Estimates for ideal, clean interfaces

P4/mmm MnIr(112) on I4/mmm Bi2O2Te(103) / ML-r2SCAN+rVV10 (remark: this method failed a lab check: work of separation) / work per unit area to separate the interface into two free surfaces: 1.88 J/m^2
Pm-3m HfIr3(110)/Fm-3m ThGe(100) interface / ML-r2SCAN+rVV10 / work per unit area to separate the interface into two free surfaces: 4.15 J/m^2
P6/mmm LaCu2(0001)/Imm2 Cu2SnTe3(101) interface / ML-r2SCAN+rVV10 / work per unit area to separate the interface into two free surfaces: 1.69 J/m^2
P63/mmc Mg(0001)/P42/mnm CrO2(101) interface / ML-r2SCAN+rVV10 / work per unit area to separate the interface into two free surfaces: 2.72 J/m^2
P42/mnm SnO2(100)/Fd-3m CoAl2O4(110) interface / ML-r2SCAN+rVV10 / work per unit area to separate the interface into two free surfaces: 2.32 J/m^2
Cmcm ScGe2(010)/Fm-3m TiC(100) interface / ML-r2SCAN+rVV10 / work per unit area to separate the interface into two free surfaces: 2.06 J/m^2
P42/mnm RuO2(101)/I-42d AgGaSe2(101) interface / ML-r2SCAN+rVV10 (remark: this method failed a lab check: work of separation) / work per unit area to separate the interface into two free surfaces: 0.79 J/m^2
Im-3m Ta(110)/P21 Te2O5(001) interface / ML-r2SCAN+rVV10 (remark: this method failed a lab check: work of separation) / work per unit area to separate the interface into two free surfaces: 3.73 J/m^2
Cmcm HfGe2(010)/P21/m Bi2In4S9(001) interface / ML-r2SCAN+rVV10 (remark: this method failed a lab check: work of separation) / work per unit area to separate the interface into two free surfaces: 1.75 J/m^2
P-421c Pd4S(100)/R-3m Sb(0001) interface / ML-r2SCAN+rVV10 / work per unit area to separate the interface into two free surfaces: 2 J/m^2
Pm-3m ErMg(100)/Fm-3m YSe(100) interface / ML-r2SCAN+rVV10 / work per unit area to separate the interface into two free surfaces: 1.46 J/m^2
Pm-3n W(100)/I-43d Sc4C3(100) interface / ML-r2SCAN+rVV10 (remark: this method failed a lab check: work of separation) / work per unit area to separate the interface into two free surfaces: 4.52 J/m^2